Machine-learning estimates, not calculations

[ML-estimated r2SCAN+rVV10] Pd3Sn (100) on V2GaC (0001): ideal work of separation (W_sep) = 4.7 J m⁻²